Estimated by a model fitted to DFT

crystal  space group  system  functional  result
α-CaF2  -  F occupying one Ca site directly beside a single Ni interstitial  ML-predicted HSE06  neutral-state association energy 3.57 eV
zinc-blende AlAs  -  1NN complex of a single Be atom replacing Al with the Na_Al substitutional defect  estimated HSE06  association energy for Be_Al(-1) + Na_Al(-1) → Be_Al–Na_Al(-2) -0.05 eV
bixbyite In2O3  -  Zn_In-Li_i pair  ML-predicted HSE06  binding energy for all-neutral constituents 2.58 eV
quartz-type GeO2  -  Ca on the Ge site next to a Ge vacancy  ML-predicted HSE06  complex binding energy, Ca_Ge(-2) + v_Ge(-1) → Ca_Ge–v_Ge(-3) 1.07 eV
InGaZnO4  P2/m  Si-on-In substitution as a nearest neighbour of substitutional Sb on the Zn site, an ordered alloy  surrogate HSE06  binding energy (positive if they attract) (Sb_Zn(+1) + Si_In(+1) → Sb_Zn–Si_In(+2)) -0.03 eV
α-BeO  -  nearest-neighbour configuration of the Fe_i defect and Lu substituting for Be  surrogate HSE06  binding energy (positive if they attract) (between neutral defects) 1.71 eV
α-quartz SiO2  -  complex of cadmium substituting for silicon and a sodium atom occupying a silicon site  ML-predicted HSE06  association energy for Cd_Si(-1) + Na_Si(0) → Cd_Si–Na_Si(-1) 2.57 eV
zinc-blende SiGe  F-43m  C_Ge substitutional defect and P at a site normally held by Ge side by side, an ordered alloy  ML-predicted HSE06  binding energy for C_Ge(0) + P_Ge(+1) + e⁻ → C_Ge–P_Ge(0) -0.05 eV